ML-r2SCAN, quasi-harmonic to first order predicts that La₃Y₂Rh₂ (C2/m, monoclinic) has a direction-averaged linear expansion coefficient αL(300 K) computed with the r2SCAN functional of 10.5 10⁻⁶/K. ML-r2SCAN predicts that the (02-21) surface of Sc2Al23Co6Pt6Au2 (P3) has a work function of 4.34 eV. ML-r2SCAN gives amorphous Si₀.₆₉Sr₀.₂₂La₀.₀₉O₁.₂₆₂N₀.₃₁₅ (remark: a learned potential made the glass) an E_form of -2.69 eV/atom. ML-r2SCAN+rVV10 gives RbCuUTe3 (Cmcm) an estimated energy band gap of 0.39 eV. ML-r2SCAN predicts that Ge₃Tl/a-HfO₂ (remark: a learned potential made the glass; this method failed a lab check) has an effective work function of 4.04 eV. ML-r2SCAN predicts that a (001) slab of Lu₄₈PdSi₁₅ (P4̄n2, tetragonal) has a surface energy γ of 1.33 J m-2. ML-r2SCAN gives Ta₆Se (P1̄, triclinic) a heat of formation of -0.17 eV/atom. ML-r2SCAN gives RhCu₃Be₂ (P6/mmm, hexagonal) a compression modulus of 174 GPa. ML-r2SCAN+rVV10 gives IrH2F6 (C2/c) a hole effective mass of 17.3 m₀. ML-r2SCAN gives amorphous 65.2SiO₂-27.8MgO-7Y₂O₃ (mol%) (remark: a learned potential made the glass) an E_form of -3.04 eV/atom. ML-r2SCAN predicts that NaLiLaErMo₄O₁₆ (P2₁, monoclinic) has an optical dielectric constant calculated with r2SCAN of 3.72. ML-r2SCAN+rVV10 gives amorphous La46Co43Hf11 oxide (remark: a learned potential made the glass) an E_form of -3.00 eV/atom.